MgAs2S4 (C2/m, no. 12)
functional: ML-r2SCAN+rVV10
S-wave velocity V_S: 2.3 km s⁻¹

CaHf8O17 (R3, no. 146), T = 300 K
functional: ML-r²SCAN
C_V per unit volume: 2.7 MJ/(m³ K)

Cs2ZrI2Br4 (I4/mmm, no. 139)
functional: ML-r2SCAN+rVV10 shifted to the HSE06 gap
photovoltaic efficiency limit of a 0.5 μm film from direct optical transitions: 2 %

NaMn3Tl6Co4Br24 (P-1, no. 2)
functional: ML-r2SCAN+U+rVV10
estimated E_g^SOC: 1.7 eV

Li4HfS4 (Pnma, no. 62)
functional: ML-HSE
refractive index: 2.0

Si3Ge (210) [diamond structure (310)] on Si2N2O (100), fit 2
functional: ML-r2SCAN+rVV10
interface dipole: -3.2 eV

Sr3HfSn4 (R3, no. 146)
functional: ML-r²SCAN
speed of sound (longitudinal): 3.4 km s⁻¹

CaIn2IrO6 (P21, no. 4)
functional: ML-r2SCAN shifted to the HSE06 gap
photon energy hν at the 10 per micron onset of direct absorption: 1.7 eV